Surrogate-model predictions

crystal; method; remark; work of separation [J/m²]
trigonal ZrS2(0001) with a trigonal Ti6O(0001) overlayer; ML-predicted r2SCAN+rVV10; this method failed a lab check: work of separation; 2.78
cubic Rb2PtCl6(111) with a cubic Mo3Ga(111) overlayer; ML-predicted r2SCAN+rVV10; this method failed a lab check: work of separation; 1.7
cubic TlBr(110) with an orthorhombic Sr2Nb2O7(010) overlayer; ML-predicted r2SCAN+rVV10; -; 0.68
Ag(001) on ScN(001) (rock salt structure); ML-predicted r2SCAN+rVV10; this method failed its lab check; 1.04
hexagonal Hf(10-10) with a tetragonal MoO2(001) overlayer; ML-predicted r2SCAN+rVV10; -; 4.28
C40 TaGe2(10-11) with a hexagonal Co(0001) overlayer; ML-predicted r2SCAN+rVV10; -; 3.28
P63/mmc Ti2GaC(0001) on P63/mcm Zr5Si3(0001); ML-predicted r2SCAN+rVV10; -; 4.1
hexagonal Dy(10-10) with a hexagonal Re(0001) overlayer; ML-predicted r2SCAN+rVV10; -; 3.63
cubic BaSe(100) with a bcc Na(110) overlayer; ML-predicted r2SCAN+rVV10; this method failed a lab check: work of separation; 0.29
rhombohedral LiCoO2(0001) with an orthorhombic Ba2ZnSb2(110) overlayer; ML-predicted r2SCAN+rVV10; -; 1.04
fcc Ag(100) with an orthorhombic NbB(111) overlayer; ML-predicted r2SCAN+rVV10; -; 2.74
TiSi2(010) (Cmcm) with a tetragonal MoO2(001) overlayer; ML-predicted r2SCAN+rVV10; -; 3.69
defect chalcopyrite ZnAl2Se4(100) with an orthorhombic Cr3C2(100) overlayer; ML-predicted r2SCAN+rVV10; this method failed a lab check: work of separation; 1.7
Fm-3m Cu(111) on P-31c Ti6O(0001); ML-predicted r2SCAN+rVV10; -; 4.08
orthorhombic Nb2B3(111) with a hexagonal Ni3N(0001) overlayer; ML-predicted r2SCAN+rVV10; -; 4.51
δ-Ni2Si(101) with a fcc Cu(111) overlayer; ML-predicted r2SCAN+rVV10; -; 3.5
interface between K(110) and LaScO3(001) (orthorhombic perovskite type); ML-predicted r2SCAN+rVV10; this method failed a lab check: a work of adhesion's change between two substrates; 0.46
γ-Sr2GeSe4(100) with a fcc Pd(111) overlayer; ML-predicted r2SCAN+rVV10; this method failed a lab check: work of separation; 1.17
cubic HoTl(110) with a TaN(10-11) (P-62m) overlayer; ML-predicted r2SCAN+rVV10; -; 2.63
cubic AlP(110) with a tetragonal PbTiO3(100) overlayer; ML-predicted r2SCAN+rVV10; -; 1.21
Im-3m V(100) on I4/m Nb21S8(110); ML-predicted r2SCAN+rVV10; -; 4.45
CoAl(110) on MgF2(100) (rutile structure); ML-predicted r2SCAN+rVV10; this method failed a lab check: a work of adhesion's change between two substrates; 0.4
Cmcm Pd3Te2(010) on P-4m2 AlInAs2(100) [zincblende (110)]; ML-predicted r2SCAN+rVV10; this method failed a lab check: work of separation; 1.12
interface between Ir(001) and Ni2Si(100) (Co2Si type); ML-predicted r2SCAN+rVV10; this method has passed no lab check, and failed one on pairs that react; 4.65
trigonal Cs2PtC2(10-10) with a hexagonal TaS2(0001) overlayer; ML-predicted r2SCAN+rVV10; this method failed a lab check: work of separation; 0.67
Fm-3m Pt(111) on R-3m As(0001); ML-predicted r2SCAN+rVV10; -; 2.14
R-3m PdCoO2(01-12) on Fm-3m VH2(110); ML-predicted r2SCAN+rVV10; -; 2.85
cubic YP(100) with a tetragonal W2B(211) overlayer; ML-predicted r2SCAN+rVV10; -; 2.72
trigonal BaSb2O6(10-12) with a hexagonal Mg(10-10) overlayer; ML-predicted r2SCAN+rVV10; this method failed a lab check: work of separation; 2.27
hexagonal LaCu2(10-10) with a trigonal NiTe2(0001) overlayer; ML-predicted r2SCAN+rVV10; -; 1.87
orthorhombic ScSi(010) with a fluorite-type NiSi2(111) overlayer; ML-predicted r2SCAN+rVV10; -; 2.12
P-6m2 LiPd(10-10) on Pnma SrRuO3(010); ML-predicted r2SCAN+rVV10; -; 3.11